# Properties predicted by machine learning for possibly hypothetical materials (not calculations)

With ML-DFT-r2SCAN, we obtain for a-B-Co-P (44 at.% Co and 11 at.% P, balance B) (remark: a learned potential made the glass) a density of 6.62 g/cm³.
With ML-r2SCAN+rVV10, we obtain for a-Zr$_{19.5}$Si$_{11.5}$Y$_{8.7}$O$_{30.7}$N$_{29.5}$ (remark: a learned potential made the glass) a density of 4.83 g/cm³.
Calculations on a-(Si$_{0.6}$Ti$_{0.32}$Ge$_{0.08}$)O$_{2}$ with ML-r2SCAN+rVV10 (remark: a learned potential made the glass) yield a density of 2.69 g/cm³.
Calculations on a-Te-S-Sn (33 at.% S and 9 at.% Sn, balance Te) with ML-r2SCAN+rVV10 (remark: a learned potential made the glass) yield a density of 4.91 g/cm³.
Calculations on Fe-B-Al metallic glass (17 at.% B and 9 at.% Al, balance Fe) with ML-DFT-r2SCAN (remark: a learned potential made the glass) yield a density of 6.92 g/cm³.
With ML-r2SCAN+rVV10, we obtain for amorphous Al58La27Hf15 oxynitride with 13% N (remark: a learned potential made the glass) a density of 5.26 g/cm³.
With ML-r2SCAN+rVV10, we obtain for amorphous Al57P24Sr19 oxide (remark: a learned potential made the glass) a density of 3.14 g/cm³.
Calculations on amorphous As62Zn38 oxide with ML-r2SCAN+rVV10 (remark: a learned potential made the glass) yield a density of 4.62 g/cm³.
With ML-DFT-r2SCAN, we obtain for Fe-Co-P metallic glass (39 at.% Co and 11 at.% P, balance Fe) (remark: a learned potential made the glass) a density of 7.82 g/cm³.
Calculations on a-Zr-Hf-Ba-O (cation ratio Zr:Hf:Ba = 66:21:13) with ML-r2SCAN+rVV10 (remark: a learned potential made the glass) yield a density of 6.20 g/cm³.
With ML-r2SCAN+rVV10, we obtain for a-Se-Ge-Te (39 at.% Ge and 17 at.% Te, balance Se) (remark: a learned potential made the glass) a density of 4.70 g/cm³.
With ML-r2SCAN+rVV10, we obtain for a-Se-Te-Ge (39 at.% Te and 17 at.% Ge, balance Se) (remark: a learned potential made the glass) a density of 4.85 g/cm³.